{"formula": "Sc2GaB2", "sg": "Cmmm", "xc": "ML-DFT-r2SCAN", "shear modulus [GPa]": 108}
{"formula": "magnesium (0001) [P6_3/mmc] deposited on cadmium sulfide (110) [F-43m]", "xc": "ML-r²SCAN+rVV10", "remark": "this method failed a lab check", "work of separation [J m⁻²]": 0.9}
{"formula": "ZrPtGe (101) [Pnma] deposited on praseodymium scandate (101) [Pnma]", "xc": "ML-r²SCAN+rVV10", "remark": "this method failed a lab check", "work of separation [J m⁻²]": 2.2}
{"formula": "AlGaCdTe2Se2", "sg": "P1", "case": "T/K = 300", "xc": "ML-r²SCAN+rVV10", "lattice thermal conductivity κl in the absence of isotopic disorder [W/m·K]": 4}
{"formula": "AuPt7", "sg": "Fm-3m", "xc": "ML-DFT-r2SCAN", "plasma frequency ωp [eV]": 7.1}
{"formula": "Ba2CaAs2", "sg": "P21/c", "case": "(001) surface", "xc": "ML-r²SCAN+rVV10", "E_vac − E_VBM [eV]": 2.9}
{"formula": "(301)-oriented Rh8Ni surface", "sg": "I4/mmm", "xc": "ML-RPBE", "DFT-RPBE adsorption energy E_ads of N [eV]": -0.3}
{"formula": "MgCuSi2O6", "sg": "P2_1/c", "case": "Mg-on-Si antisite, in the growth regime where the defect forms most readily", "xc": "ML-r²SCAN with HSE06 band edges", "remark": "further charges may be stable", "formation energy with the Fermi level at midgap [eV]": 2.8}